Machine-learning estimates, not calculations

Task: estimate the ML-predicted HSE06 result for the 1NN complex of an interstitial K atom with substitutional Zr on the Hf site in monoclinic HfO2 (remark: shallow levels aren't counted).
Answer: transition level below conduction band (0/-1) 0.21 eV